1. Cd2Si2AsP3 [C2, no. 5], Li-for-Cd substitution (Li(Cd)), optimal growth conditions for forming the defect: ML-r²SCAN with HSE06 band edges (remark: further charges may be stable) formation energy with Fermi level in mid gap 0.22 eV
2. vanadium disulfide/ML palladium disulfide junction: ML-r²SCAN+rVV10 unrelaxed work of separation 0.31 J/m²
3. In0.5625Al0.125Ga0.3125As/Al0.625Ga0.375As0.125Sb0.875 on GaSb(001): ML-HSE06 with spin–orbit coupling (remark: this method failed a lab check) electron barrier from the first layer into the second 1.16 eV
4. (210)-oriented BaZnHoSbO6 surface [F-43m, no. 216]: ML-DFT-r2SCAN surface energy 1.27 J/m²
5. pyrite-type magnesium fluoride, Al-for-Mg substitution (Al(Mg)): an ML model of the study of a defect (r²SCAN, against HSE06's band edges, with one trapped carrier's self-interaction removed) (remark: further charges may be stable) defect's formation energy in mid-gap, under the growth that favours it -1.41 eV
6. film of orthorhombic lanthanum yttrium oxide (001) on face-centered cubic gold (111), lattice match 4: ML-r²SCAN+rVV10 (remark: this method failed a lab check) work of separation 1.22 J/m²
7. CdZn4Te4S [Imm2, no. 44], Tm-for-Cd substitution (Tm(Cd)): ML-DFT-HSE06 (remark: further charges may be stable; 4f levels left out) transition level above valence band (+1/0) 1.96 eV
8. Mo2Si3O12 [P1]: an ML model of an optimally tuned hybrid with spin-orbit coupling estimated band gap 5.26 eV
9. amorphous Ge19Si13Ga9Te19Se40: ML-r²SCAN+D3 (remark: a learned potential made the glass) estimated gap without tail states 1.52 eV
10. amorphous 46ZnO–27WO3–16SiO2–11GeO2 (mol%): ML-DFT-r2SCAN (remark: a learned potential made the glass) static dielectric constant 9.6
11. V2Ti3Ni3 [Pmmm, no. 47]: ML-DFT-r2SCAN formation energy -0.22 eV per atom
12. AgSnLaS3 [Cm, no. 8]: ML-DFT-HSE06 estimated band gap 1.87 eV